formula; symmetry; theory; static dielectric constant
UTaF10; P-1; ML-r²SCAN and r²SCAN+rVV10; 6.6
C5H9N3; P212121; ML-DFT (r2SCAN); 3.76
KLuO2; R-3m; ML-hybrid DFT (HSE06); 13.3
Sc2GeBi2S8; P6/mmm; ML-r²SCAN and r²SCAN+rVV10; 27.7